Properties predicted by machine learning for possibly hypothetical materials.

We ran ML-DFT (r2SCAN) on amorphous Co82Al16Ta2 (remark: a learned potential made the glass) and found that its material density is 8.17 g cm⁻³.
When CdSe(0001) covered by La<sub>2</sub>Ni<sub>3</sub> is calculated with ML-DFT (r2SCAN), the interfacial energy is -2.10 J m-2.
When Rb<sub>5</sub>AsP<sub>4</sub>S<sub>12</sub> [P4<sub>2</sub>/m] is calculated with ML-r²SCAN+rVV10, the conduction-band effective mass is 2.48 mₑ.
We ran ML-DFT (r2SCAN) on a crystalline Rh<sub>3</sub>Al/amorphous HfO<sub>2</sub> stack, interfacial oxygen 2 nm⁻² (remark: a learned potential made the glass; this method failed a lab check) and found that its effective metal work function is 4.81 eV.
We ran ML-DFT (r2SCAN) on the Ag-Zn-In compound AgZnIn<sub>4</sub> [P4/mmm] and found that its heat of formation is -0.02 eV per atom.
When the nickel thallium fluoride NiTlF<sub>6</sub> [R-3] is calculated with ML-r²SCAN and HSE06, the static ε<sub>r</sub> is 6.9.
We ran ML-r²SCAN+U+rVV10 on Co<sub>8</sub>CrPt<sub>4</sub>Si<sub>16</sub>O<sub>51</sub> [P1] and found that its estimated band gap is 0.92 eV.
We ran ML-DFT (r2SCAN) on Hf<sub>10</sub>TiIn<sub>6</sub>NiAg [Cm] and found that its Drude plasma frequency is 2.13 eV.
When the interface of Al<sub>0.4375</sub>Ga<sub>0.5625</sub>Sb with GaSb, pseudomorphic on InP(110) is calculated with ML-HSE06 + spin-orbit coupling (remark: this method failed a lab check), the valence band offset of Al<sub>0.4375</sub>Ga<sub>0.5625</sub>Sb with respect to GaSb is -0.17 eV.
When Zr<sub>3</sub>NbSiW<sub>10</sub> [R-3m] is calculated with ML-DFT (r2SCAN), the average linear thermal expansivity at room temperature is 4.8 ×10⁻⁶ K⁻¹.
When amorphous Hf43Ti28Si18Sr11 oxide is calculated with ML-r²SCAN+rVV10 (remark: a learned potential made the glass), the material density is 6.05 g cm⁻³.
We ran ML-DFT (r2SCAN) on a Ce<sub>2</sub>N<sub>4</sub>Ni<sub>2</sub>B(101) slab [I4/mmm] and found that its surface energy is 1.44 J m-2.
When Na<sub>5</sub>PbZrNbO<sub>5</sub>F<sub>6</sub> [P4] is calculated with ML-PBEsol+U, the electronic part of the relative permittivity (ε<sub>el</sub>) is 3.38.
We ran ML-DFT-PBEsol on the silver iodide AgI<sub>2</sub> [C2/m] and found that its electrical resistivity at 300 K is 54 μΩ·cm.
When a film of cubic MnSe(100) on cubic Lu<sub>2</sub>O<sub>3</sub>(110) is calculated with ML-r²SCAN+rVV10 with HSE06 band edges, the valence band offset of MnSe with respect to Lu<sub>2</sub>O<sub>3</sub> is 3.10 eV.
We ran ML-DFT (r2SCAN) on the Nb–Be exchange defect in beryllium niobium nitride Be<sub>3</sub>Nb<sub>2</sub>N<sub>4</sub> [P-6m2] (charge: 0) and found that its swap energy ΔE<sub>swap</sub> for two nearby atoms is 4.25 eV.
When a substitutional O impurity at the P site (OP) in MoCd<sub>8</sub>Zn<sub>7</sub>Si<sub>16</sub>P<sub>32</sub> [I-4] (optimal growth conditions for forming the defect) is calculated with ML-r²SCAN+rVV10 with HSE06 band edges (remark: further charges may be stable), the defect formation energy E^f for a mid-gap Fermi level is 1.96 eV.
We ran ML-r²SCAN+rVV10 with HSE06 band edges on a film of hexagonal CuScO<sub>2</sub>(10-10) on TiO<sub>2</sub>(110) (P4<sub>2</sub>/mnm) and found that its valence band offset of CuScO<sub>2</sub> with respect to TiO<sub>2</sub> is 1.81 eV.
When orthorhombic Ca<sub>2</sub>SiO<sub>4</sub>(100) with a ZrSi2-type HfGe<sub>2</sub>(010) overlayer is calculated with ML-r²SCAN+rVV10 with HSE06 band edges (remark: this method failed a lab check), the n-type SBH is 1.49 eV.
We ran ML-DFT (r2SCAN) on the chromium iron germanide CrFe<sub>48</sub>Ge<sub>15</sub> [Fmm2] and found that its Drude plasma frequency is 3.35 eV.
When the Mo-Ni compound Mo<sub>2</sub>Ni [I4/mmm] is calculated with ML-DFT (r2SCAN), the elastic shear modulus is 95 GPa.
We ran ML-DFT (r2SCAN) on a-Si–Sr–Ti–O–N (19.5 at.% Si, 19.1 at.% Sr, 2 at.% Ti, 53.4 at.% O and 5.9 at.% N) (remark: a learned potential made the glass) and found that its estimated band gap (tail states included) is 3.15 eV.
When a-WGeSe (atomic ratio W:Ge:Se = 6:24:70) is calculated with ML-r²SCAN+rVV10 (remark: a learned potential made the glass), the ΔE<sub>f</sub> is -0.21 eV per atom.
We ran ML-r²SCAN+rVV10 on a Sc<sub>4</sub>PS<sub>2</sub>(312) slab [Cmcm] and found that its WF is 3.27 eV.
We ran ML-RPBE on the (0001) face of magnesium beryllium cadmium phosphide Mg<sub>2</sub>BeCd<sub>3</sub>P<sub>4</sub> [P-3m1] and found that its DFT-RPBE adsorption energy E<sub>ads</sub> of H is 0.52 eV.
We ran ML-DFT (r2SCAN) on Mg3Zn12SiTe16 [I-4m2] and found that its elastic shear modulus is 20.2 GPa.
We ran ML-r²SCAN+rVV10 on a-Hf–Ti–O (32 at.% Hf, 1.3 at.% Ti and 66.7 at.% O) (remark: a learned potential made the glass) and found that its ΔE<sub>f</sub> is -3.72 eV per atom.
We ran ML-DFT (r2SCAN) on Ge3HfSe [Cmcm] and found that its electrical resistivity at 300 K is 42.9 μΩ·cm.
We ran ML-r²SCAN with hybrid band edges on amorphous Al<sub>0.8</sub>Si<sub>0.2</sub>O<sub>1.6</sub> deposited on In<sub>2</sub>AsP (remark: a learned potential made the glass; this method failed a lab check) and found that its electron tunneling barrier is 3.61 eV.
When a-GaGeTeSe (atomic ratio Ga:Ge:Te:Se = 39:26:16:19) is calculated with ML-r²SCAN+rVV10 (remark: a learned potential made the glass), the ΔE<sub>f</sub> is -0.19 eV per atom.
When a Pt(111)/Al-terminated V<sub>2</sub>AlC(0001) stack is calculated with ML-r²SCAN+rVV10 (remark: this method failed a lab check), the ideal work of separation is 4.81 J m-2.
When a dilute Sn solute in Cr [Im-3m] is calculated with ML-DFT (r2SCAN), the heat of solution ΔH<sub>sol</sub> from the pure element is 1.06 eV.